According to ML-HSE06 hybrid DFT, AgTiVO5 (C2/c, no. 15) has a predicted band gap of 2.76 eV.
According to ML-r2SCAN+rVV10, the Bi8Ti4O21(010) surface (C2, no. 5) has an ionization potential of 5.51 eV.
At the ML-HSE06 hybrid DFT level, amorphous SiO2-La2O3-Y2O3-Ta2O5 (13.9 mol% La2O3, 8.2 mol% Y2O3 and 4.4 mol% Ta2O5, balance SiO2) (remark: a learned potential made the glass) shows a predicted gap with tail states of 5.64 eV.
According to ML-r2SCAN+rVV10, AgBi4Te2 (P-6m2, no. 187) has a plasma frequency of 4.04 eV.
According to ML-r2SCANh, Na7LiSb7H14O31 (C2/c, no. 15) has a static permittivity of 7.6.
At the ML-HSE06 hybrid DFT level, a native fluorine interstitial (F_i) in Eu(BF4)Cl (Pmn2_1, no. 31) (remark: further charges may be stable) shows a transition level above valence band (+1/0) of 0.51 eV.
According to ML-r2SCAN+rVV10, amorphous As10Ge5S20Te65 (remark: a learned potential made the glass) has a Young's modulus of 18.5 GPa.
According to ML-r2SCAN meta-GGA, La3Zn2V3O14 (R-3m, no. 166) has an energy of formation of -2.92 eV per atom.
According to ML-r2SCAN meta-GGA, a neutral vacancy on the sulfur sublattice (VS) in Be2Al10ZnCu2S19 (P-1, no. 2) (S-rich chemical potentials) has a defect formation energy of 3.41 eV.
At the ML-r2SCAN+rVV10 level, C6H24Re2WN2 (C2/c, no. 15) shows a mean electron mass of 8.5 electron masses.
According to ML-HSE06 hybrid DFT, WFe2Rh9 (P4/mmm, no. 123) has a predicted band gap of 0.00 eV.
According to ML-r2SCAN with HSE06's shift, amorphous SiO2-TiO2-Ta2O5 (33.7 mol% TiO2 and 12.4 mol% Ta2O5, balance SiO2) (remark: a learned potential made the glass; this method failed a lab check) has a predicted Tauc gap of 4.60 eV.
At the ML-DD-r2SCANH with spin-orbit coupling level, ordered Al0.25Ga0.75Se (P3m1, no. 156) shows a predicted band gap of 2.13 eV.
At the ML-DD-RSH-CAM level, F on O's site in La2Ag2O2TeSe (P4mm) (remark: further charges may be stable) shows a transition level above valence band (+1/0) of 2.28 eV.
At the ML model of a dielectric-dependent hybrid with spin–orbit coupling level, the β-Al0.75In0.25GaO3/β-Al1.25In0.5Ga0.25O3 interface, coherently strained to (010)-oriented β-Al0.25Ga1.75O3 (remark: this method failed a lab check) shows a hole barrier from the first layer into the second of 0.16 eV.
At the ML-r2SCAN+rVV10 level, Ca2YbSbBr3 (P4/mmm) shows a hole mass of 24.0 m_e.
According to ML-r2SCAN meta-GGA, KGd3ErFeO8 (Cmc21) has a shear modulus of 51 GPa.
According to ML-r2SCAN meta-GGA, BaSr6MgZnIn2 (Cmmm, no. 65) has a plasma frequency of 2.33 eV.
According to ML-r2SCAN meta-GGA, Sc2In3Sb (I41/amd) has a predicted band gap of 0.00 eV.
At the ML-r2SCAN with HSE06 band edges level, a vanadium-for-titanium substitution in zinc metatitanate (ZnTiO3) (R-3, no. 148) (remark: further charges may be stable) shows a transition level above valence band (0/-1) of 3.37 eV.
At the ML-r2SCAN+rVV10 level, RbI (110) on top of Ba3As14 (010) (remark: this method failed a lab check) shows a work of separation of 0.26 J/m².
At the ML-r2SCAN meta-GGA level, CuGe2BiPb5O14 (I-42d, no. 122) shows a hole mass of 7.1 m_e.
At the ML-r2SCAN meta-GGA level, the ZrSi2/GaSb (110) interface shows an interface energy of 0.69 J/m².
At the ML-r2SCAN+rVV10 level, a Pt3Sn (111) contact to 1L-arsenene shows a unrelaxed work of separation of 1.51 J/m².
At the ML-r2SCAN meta-GGA level, Ca6SiO8 (Fm-3m, no. 225) shows a shear modulus of 78 GPa.
According to ML-r2SCAN meta-GGA, NbCa deposited on a-Al2O3 (remark: a learned potential made the glass; this method failed a lab check) has an effective work function of 3.28 eV.
At the ML-HSE06 hybrid DFT level, the Sr2MnZrS5(010) surface (Cmc2_1, no. 36) (from the bulk band edges) shows an ionization potential of 6.74 eV.
According to ML-r2SCAN meta-GGA, amorphous Fe41Si36B10Hf13 (remark: a learned potential made the glass; the modulus is about 15% above a fully relaxed glass's) has a Young's modulus of 165 GPa.
At the ML-r2SCAN with HSE06 band edges level, VPt3 on InAlP2(001) (remark: this method failed a lab check) shows an electron barrier of 1.13 eV.
At the ML-r2SCAN+rVV10 level, ScPdCu (Cmcm) shows a bulk modulus of 129 GPa.
At the ML-G0W0 with spin-orbit coupling level, CuAl3P2Te2 (P-4m2, no. 115) shows a predicted band gap of 1.42 eV.
At the ML-r2SCAN meta-GGA level, the (11-21) surface of Pt6As (P63/m) shows a work function of 5.39 eV.